Estimated by a model fitted to DFT

According to ML-estimated r2SCAN+rVV10, the InTe(100) (Fm-3m)/GaAs(110) (F-43m) interface (remark: this method failed a lab check: work of separation) has an interfacial work of separation of 0.5 J m⁻².
At the ML-estimated r2SCAN+rVV10 level, Fm-3m La(110) on Imma BaAg2(112) shows an interfacial work of separation of 1.5 J m⁻².
According to ML-estimated r2SCAN+rVV10, Au(111) in contact with B2O3(01−11) (trigonal boria structure) (remark: this method failed a lab check: a work of adhesion's change between two substrates) has an interfacial work of separation of 0.3 J m⁻².
According to ML-estimated r2SCAN+rVV10, the TmIn3(110) (Pm-3m)/InF3(01-12) (R-3c) interface (remark: this method failed a lab check: work of separation) has an interfacial work of separation of 2.1 J m⁻².
According to ML-estimated r2SCAN+rVV10, the HfZrO4(001) (P-1) [baddeleyite (001)]/BaI2(100) (Pnma) interface has an interfacial work of separation of 0.7 J m⁻².
According to ML-estimated r2SCAN+rVV10, P4/mmm NbIr(101) on P-6m2 NbN(10-10) has an interfacial work of separation of 3.4 J m⁻².
At the ML-estimated r2SCAN+rVV10 level, the Ni3Si(110) (Pm-3m)/ZnAl2S4(110) (Fd-3m) interface (remark: this method failed a lab check: work of separation) shows an interfacial work of separation of 2.1 J m⁻².
At the ML-estimated r2SCAN+rVV10 level, the GaSb(100) (F-43m)/Bi2O2Se(101) (I4/mmm) interface shows an interfacial work of separation of 0.8 J m⁻².
According to ML-estimated r2SCAN+rVV10, P-3m1 SiTe2(0001) on C2/m Hf2Te(001) has an interfacial work of separation of 1 J m⁻².
According to ML-estimated r2SCAN+rVV10, Im-3m W(100) on Pm-3m Na3OCl(100) (remark: this method failed a lab check: work of separation) has an interfacial work of separation of 2.4 J m⁻².
According to ML-estimated r2SCAN+rVV10, the TmIn3(100) (Pm-3m)/Nb5Si3(100) (I4/mcm) interface has an interfacial work of separation of 2.9 J m⁻².
At the ML-estimated r2SCAN+rVV10 level, the Li(100) (Im-3m)/BaGeF6(11-20) (R-3m) interface (remark: this method failed a lab check: work of separation) shows an interfacial work of separation of 2.2 J m⁻².